Task: estimate the ML-r2SCAN meta-GGA result for YHfB₂N (space group P3̄m1).
Answer: plasma frequency 3.98 eV

Task: estimate the ML-r2SCAN+rVV10 result for Sr₃LaNi₂ (space group I4/mmm).
Answer: plasma frequency 2.41 eV

Q: What does ML-r2SCAN meta-GGA give for Y3Ti2Zn9 (space group Immm)?
A: The plasma frequency is 2.51 eV.

Task: estimate the ML-r2SCAN meta-GGA result for VIrF₆ (space group Fm3̄m).
Answer: plasma frequency 1.25 eV